Surrogate-model predictions

According to surrogate r²SCAN+rVV10, the BaZrO3(110)/NdOCl(001) interface has a work of separation of 0.9 J/m².